1. Ca2GaNbO6 (P21/c), neutral O vacancy, O-rich: ML-r²SCAN defect formation energy 5.9 eV
2. monoclinic GaInCu2Te2As2 (C2, No. 5), neutral vacancy on the Cu sublattice, Cu-rich regime: ML-r²SCAN+rVV10 defect formation energy 1.0 eV
3. hexagonal Mg3PN (P63/mmc, No. 194), neutral vacancy on the N sublattice, N-rich regime: ML-r²SCAN defect formation energy 4.2 eV
4. Y2Hf2C3 (C2/m), neutral C vacancy, C-rich: ML-r²SCAN defect formation energy 2.1 eV